ML estimates for real and hypothetical materials (not calculations)

ML-DFT (r2SCAN) run on TaNb on amorphous HfO2 with 2 O/nm² between them (remark: a learned potential made the glass; this method failed a lab check) finished: effective work function = 3.8 eV
ML-DFT (r2SCAN) run on amorphous Co67Fe17Ta16 (remark: a learned potential made the glass) finished: mass density ρ_m = 10.7 g/cm^3
ML-DFT (r2SCAN) run on LaScBe7 (space group R-3m) finished: modulus of rigidity = 67 GPa
ML-r²SCAN on a learned potential's paths run on Tb4HfMo15 (space group R-3m), Mo vacancy (Va_{Mo}) diffusion, path: the easiest finished: diffusion barrier = 1.6 eV
ML-DFT (r2SCAN) run on PrPdGe (space group Pnma) finished: unscreened plasma frequency = 3.2 eV
ML-r²SCAN+rVV10 run on TeS7Br2 (space group Pnma) finished: hole mass = 2.7 m0
ML-DFT (r2SCAN) run on NaYTi3Fe3Ge4 (space group Cm) (remark: without LO-TO splitting) finished: ω_max(Γ) = 314 cm-1
ML-r²SCAN+rVV10 with HSE06 band edges run on cubic Ge (111)/tetragonal CuGaS2 (101) heterointerface finished: valence band offset of Ge with respect to CuGaS2 = 1.1 eV
ML-r²SCAN+rVV10 run on GaI3 bilayer (remark: this method failed a lab check) finished: work of separation = 0.17 J/m^2
ML-DFT (r2SCAN) run on POCl9 (space group P2_1/c) finished: electronic dielectric permittivity ε_el (r2SCAN meta-GGA) = 2.9
ML-r²SCAN+rVV10 run on P-6m2 MoP(10-10) on P42/nmc HfO2(100) (remark: this method failed a lab check) finished: work of separation = 1.0 J/m^2
ML-DFT (r2SCAN) run on melt-quenched amorphous Si0.63Al0.25Ba0.12O0.571N0.789 (remark: a learned potential made the glass) finished: low-frequency dielectric constant = 9
ML-r²SCAN+rVV10 with HSE06 band edges run on Fm-3m ZrN(100) on R3m ZrCl2(0001) (remark: this method failed a lab check) finished: Schottky barrier Φ_n = 0.4 eV
an ML model of the study of a defect (r²SCAN+rVV10, against HSE06's band edges) run on As2Te2Se (space group R-3m), Ge on Se's site (remark: further charges may be stable) finished: defect formation energy at mid-gap under the most favorable growth conditions = 1.3 eV
ML-r²SCAN+D4 run on Bi4Te3Se3 (space group R3m) finished: modulus of rigidity = 18 GPa
ML-DFT (r2SCAN) run on AlSb (001) covered by ScAu finished: interfacial energy per unit area (γ_int) = 0.3 J/m^2
ML-DFT (r2SCAN) run on CrIr on an a-SiO2 substrate (remark: a learned potential made the glass; this method failed a lab check) finished: effective work function = 4.5 eV
ML-r²SCAN+rVV10 with HSE06 band edges run on tetragonal zirconia-structured ZrO2 (001)/CuZn (110) interface finished: Schottky barrier Φ_n = 1.1 eV
ML-r²SCAN+rVV10 and HSE06 run on C18H8F2S2 (space group P2_1/c) finished: high-frequency relative permittivity = 3.7
ML-DFT (r2SCAN) run on (041) Y5Pt2In4 surface (space group Pbam) finished: specific surface energy = 1.1 J/m^2
ML-r²SCAN+rVV10 with HSE06 band edges run on film of cubic LaRu2 (110) on orthorhombic SnS (100) (remark: this method failed a lab check) finished: Schottky barrier Φ_n = 0.3 eV
ML-r²SCAN+rVV10 run on BaZnSbTe4 (space group C2), temperature: 300 finished: average LTC at room temperature excluding isotope scattering, from r2SCAN Boltzmann transport calculations = 0.5 W m-1 K-1
ML-DFT (r2SCAN) run on Hf2(BO4)(NbO4) (space group I-4) finished: bulk elastic modulus = 240 GPa
ML-hybrid DFT (HSE06) run on melt-quenched amorphous Si12As30Sb20Te6S32 (remark: a learned potential made the glass) finished: estimated band gap E_g excluding band-tail states = 1.9 eV